These calculated values have been blurred a little, so none is exact.

Property: segregation energy per point defect; system: a Σ11(113) GB in copper with a monovacancy at the compressed site in a 2-fold simulation cell; approximate HSE06 (Ansatz, on a learned potential's structure, coarse mesh) value: 0.1 eV.
At the approximate HSE level, the transition level (0/-2) below Ec for a B(Si)-F(O) pair in tetragonal HfSiO₄ (#141) is 0.58 eV.
The short answer is that the approximate HSE energy to transfer the dopant from the Al₀.₂₅Ga₀.₇₅As interior to the interface for the fluorine interstitial at the interface between Al₀.₂₅Ga₀.₇₅As and the GaAs(001) substrate (1.56×10¹⁴ atoms/cm²) is about 0.03 eV.
Within the approximate r²SCAN approximation, the energy of partitioning from GaN into In₀.₂₅Ga₀.₇₅N for magnesium sitting on gallium or indium sites where the In₀.₂₅Ga₀.₇₅N layer meets the underlying GaN(0001) (2.85×10¹⁴ atoms/cm²) takes the value -0.08 eV.
Next is the MgS₀.₈₇₅Se₀.₁₂₅–GaP₀.₅Sb₀.₅ heterointerface on Si₀.₀₃₁₂₅Ge₀.₉₆₈₇₅(110) (remark: this method failed a lab check: barrier for electrons), where approximate HSE06 + SOC puts the ΔEc (second layer relative to the first layer) at about -0.3 eV.
For a Ge(Si)-S(O) pair in α-quartz SiO₂ (#154), we find the approximate PBE0 acceptor level (0/-1) above Ev to be about 7.73 eV.
This section concerns a C(N)-Mg(B) pair in h-BN (#194), whose association energy for neutral pair from neutral constituents (energy cost of separating the pair) in approximate HSE is 1.11 eV.
We report the approximate HSE association energy for neutral pair from neutral constituents (energy cost of separating the pair) for La on Hf's site next to La on Hf's site in HfO2 (Pca21) as 0.79 eV.
For the association energy for (F(O)–Sc(Hf))× from F(O)• + Sc(Hf)′ (energy cost of separating the pair) of a F(O)-Sc(Hf) pair in polar orthorhombic HfO₂ (#29), approximate r²SCAN yields 0.48 eV.
Note on CuZn(110) on Ti-ended Ti5Si3(0001) (Mn5Si3 structure): work of separation (WoS) with approximate r²SCAN+rVV10 is about 3.84 J/m^2.
Estimated transition level (+4/0) above Ev for the N(O) defect in monoclinic InGaZnO₄ (#10, compositionally ordered alloy) (remark: N_O(+4) may not be converged) (approximate HSE): 1.0 eV.
This section concerns substitutional Al on Ge or Si sites at the Si₀.₅Ge₀.₅/Ge(001) interface (0.78×10¹⁴ atoms/cm²) (remark: the alloy is an ordered stand-in), whose impurity energy at the interface relative to the Ge interior in approximate r²SCAN is about 0.02 eV.
